Neural-network predictions for real and hypothetical materials.

[ML-r2SCAN+rVV10 with HSE06 band edges] lutetium tantalate (010)/barium stannate (110) heterojunction: valence band step from BaSnO3 to LuTaO4 = -0.21 eV
[ML-r2SCAN+rVV10] Li2CaMg2Si2 in No. 166: incompressibility = 47.0 GPa
[ML-r2SCAN+U and HSE06] NiAlCrF6 in No. 2: static relative permittivity = 5.43
[ML-r2SCAN meta-GGA] PtGa2 in Fm-3m: shear elastic modulus = 22.2 GPa